Within ML-r2SCAN+U+rVV10, a (213̄1) slab of CdMnO₈Pd₃Ti (R3̄) is found to have a surface energy of 1.4 J/m2.

Cr₃In₁₂V (P4/mmm) was studied in ML-r2SCAN, where its formation energy equals 0.0 eV/atom.

Within ML-r2SCAN+U, one manganese and one nickel atom with their lattice sites swapped in MnNiO₆Sc₂ (R3) (charge: 0) is found to have an energy to exchange two nearby atoms of 1.0 eV.

the LaLuO₃/LaInO₃ heterojunction, coherently strained to (001)-oriented Ba₀.₅Ca₀.₅HfO₃ was studied in an ML model of a dielectric-dependent hybrid+SOC (remark: this method failed a lab check), where its hole barrier from the first layer into the second equals 0.2 eV.